{"formula": "Ti₂Pd₃ contact on In₂AsP(001)", "xc": "ML-r2SCAN", "interfacial energy [J m⁻²]": 0.15}